# Properties predicted by machine learning (not calculations)

Pd<sub>3</sub>P on gallium nitride (0001) | ML-r²SCAN | areal energy density of the interface: 1.32 J m⁻²
YGa<sub>2</sub> on 3C-SiC(100) | ML-r²SCAN | areal energy density of the interface: 1.83 J m⁻²